ML-DFT-r2SCAN predicts that CrReB4 (Pmma) (remark: probably metallic, and in good metals electrons carry most of the heat) has a minimum lattice thermal conductivity κ_min of 2.52 W m⁻¹ K⁻¹.
ML-r2SCAN+rVV10 predicts that a P6₃/mmc yttrium fluorosulfide (0001)/Pnma BaCu₂S₂(001) junction has an interface dipole potential step ΔV of 0.63 eV.
ML-DFT-r2SCAN gives Ga₂Au₄Pt (#65) a VLT (10 nm film) of 25.9 %.
ML-r2SCAN+U predicts that BiCuPtO₆ (#163) has a r.m.s. Fermi speed of 1.51 ×10⁵ m/s.
ML-DFT-r2SCAN predicts that CaAl2O4 (Pnma) has an ωLO,max at Γ of 830 cm⁻¹.
ML-DFT-r2SCAN predicts that LaWN₃ (#4) has a vibrational free energy F_vib at T = 100 K of 65.3 meV per atom.
ML-DFT-r2SCAN gives Sr₂YRhO₆ (#14) an elastic constant C66 of 80.7 GPa.
ML-r2SCAN+rVV10 gives amorphous Si58Ni42 oxide (remark: a learned potential made the glass) an average coordination number of the cations of 4.15.